Estimated by a model fitted to DFT

Within ML-HSE06, Si on Zn's site next to Ti on Zn's site in zinc-blende ZnS is found to have a binding energy of the 0 complex of 0.36 eV. N substituting Ti and migrating via a Ti vacancy in Ti (hcp) was studied in surrogate r2SCAN, where its migration barrier equals 1.54 eV. Within estimated HSE06, a complex of calcium in place of one zirconium atom and substitutional cadmium on the zirconium sublattice in monoclinic ZrO2 is found to have an energy released by the reaction Ca_Zr(0) + Cd_Zr(+1) → Ca_Zr–Cd_Zr(+1) of 0.88 eV. Within estimated HSE06, the first-neighbour pair formed by the As-on-Al substitution and an interstitial Na atom in θ-Al2O3 (remark: shallow levels aren't counted) is found to have a CBM-referenced depth of ε(+2/+1) of 3.93 eV. Within estimated HSE06, Cl in place of one N atom beside C substituting for N in sinoite (Si2N2O) is found to have a binding energy (positive if they attract) (C_N(-1) + Cl_N(0) → C_N–Cl_N(-1)) of 0.34 eV. Within ML-HSE06, N on O's site next to P on O's site in monoclinic Ga2O3 is found to have a binding energy (positive if they attract) (N_O(+1) + P_O(+1) → N_O–P_O(+2)) of 2.39 eV. Within ML-predicted HSE06, Na substituting for Hf directly beside an extra Li atom between lattice sites in monoclinic HfO2 (remark: shallow levels aren't counted) is found to have a transition level above valence band (+1/0) of 0.56 eV. One N atom in an interstitial position immediately neighbouring Na occupying one Ga site in wurtzite GaN was studied in estimated HSE06 (remark: shallow levels aren't counted), where its transition level above valence band (+2/+1) equals 0.4 eV. The Al_Mg-P_Mg complex in rock-salt MgO was studied in estimated HSE06 (remark: shallow levels aren't counted), where its transition level for -2/-3 relative to the VBM equals 6.34 eV. One Ti atom in place of a host Ge atom directly beside one Be atom in an interstitial position in quartz-type GeO2 was studied in surrogate HSE06, where its pair binding energy at total charge +2 equals 0.23 eV. Within ML-predicted HSE06, the nearest-neighbour configuration of substitutional Sn on the Ti site and the Ti vacancy in rutile (TiO2) is found to have a binding energy of the -4 complex of -0.04 eV. Within estimated HSE06, a nearest-neighbor pair of a Sn_W substitution and O replacing a S atom in 2H-WS2 (remark: shallow levels aren't counted) is found to have a 0/-1 charge-state transition energy above the VBM of 0.24 eV. Ca on Be's site next to a vacancy of Be in wurtzite BeO was studied in ML-predicted HSE06 (remark: shallow levels aren't counted), where its location of ε(+2/+1) above the valence band edge equals 0.21 eV. Within estimated HSE06, a nearest-neighbor pair of Sc replacing a C atom and an Al atom occupying a C site in C [Fd-3m] is found to have a binding energy associated with Al_C(-1) + Sc_C(-1) → Al_C–Sc_C(-2) of -2.43 eV. The nearest-neighbour configuration of the Nb-on-La substitution and Na at an interstitial site in rhombohedral LaAlO3 was studied in ML-predicted HSE06, where its energy gain upon Nb_La(+2) + Na_i(+1) → Nb_La–Na_i(+3) equals 0.11 eV. Within surrogate HSE06, the nearest-neighbour configuration of the Mo_Si substitutional defect and interstitial C in silicon (remark: shallow levels aren't counted) is found to have a transition level above valence band (+2/+1) of 0.04 eV. Within estimated HSE06, a single S atom replacing Ge paired with substitutional P on the Ge site at nearest-neighbour distance in germanium is found to have a binding energy evaluated at the valence band's top of 0.17 eV. Within estimated HSE06, a single Sb atom replacing Si in the first coordination shell of substitutional O on the Si site in quartz (SiO2) [P3221] is found to have an energy released by the reaction O_Si(0) + Sb_Si(-1) → O_Si–Sb_Si(-1) of 2.58 eV. Interstitial niobium diffusion in BN [P63/mmc] (hexagonal, charge +2) was studied in surrogate r2SCAN, where its long-range migration barrier equals 0.61 eV. Mo on In's site next to interstitial Ni in bixbyite In2O3 was studied in ML-predicted HSE06, where its binding energy of the neutral pair equals 0.28 eV. The -2 state of vacancy-mediated Cu_Si (V_Si partner) in 4H-SiC was studied in ML-predicted r2SCAN, where its migration barrier equals 3.29 eV. Within estimated HSE06, the Ga_Sn-Zr_Sn complex in rutile SnO2 is found to have a binding energy, neutral complex from neutral partners of 0.28 eV. A nearest-neighbor pair of an O_i interstitial and Y at a Si site in β-Si3N4 [P63/m] was studied in surrogate HSE06, where its binding energy (positive if they attract) (Y_Si(-1) + O_i(-1) → Y_Si–O_i(-2)) equals 0.21 eV. Within ML-HSE06, C on O's site next to a vacancy of Zn in wurtzite ZnO (remark: shallow levels aren't counted) is found to have a +4/+3 charge-state transition energy above the VBM of 0.68 eV. The V_As-H_i complex in zinc-blende AlAs was studied in ML-HSE06, where its stabilization energy of the pair in v_As(+1) + H_i(-1) → v_As–H_i(0) equals 1.91 eV. Within ML-estimated HSE06, As on Al's site next to Ca on Al's site in wurtzite AlN is found to have a Fermi-level-dependent binding energy at mid-gap of 1.3 eV. Within surrogate HSE06, the Re_Ca-Si_Ca complex in fluorite CaF2 is found to have an energy released by the reaction Re_Ca(-1) + Si_Ca(0) → Re_Ca–Si_Ca(-1) of 1.75 eV. The Na_In-Sr_In complex in InGaZnO4 [P2/m] (an ordered alloy) was studied in ML-HSE06, where its binding energy (positive if they attract) (Na_In(0) + Sr_In(0) → Na_In–Sr_In(0)) equals 0.93 eV. Cd atom at an interstitial site with charge +1 in hafnon, HfSiO4 was studied in ML-predicted r2SCAN, where its migration enthalpy equals 0.17 eV. Within surrogate HSE06, a nearest-neighbor pair of Fe on the Hf site and Fe substituting for Hf in HfZrO4 [Pc] (an ordered alloy) is found to have a pair binding energy for a Fermi level at the host's own trapped hole's level of -0.09 eV. The nearest-neighbour configuration of As on the In sublattice and Mg at a site normally held by In in zinc-blende InP [F-43m] was studied in ML-HSE06 (remark: shallow levels aren't counted), where its ε(+1/0) − E_V equals 0.87 eV. Within ML-estimated HSE06, the Cu_i-H_i complex in CuAu-I ordered InGaAs2 (an ordered alloy) is found to have a binding energy (positive if they attract) (Cu_i(+1) + H_i(+1) + 2 e⁻ → Cu_i–H_i(0)) of 0.02 eV.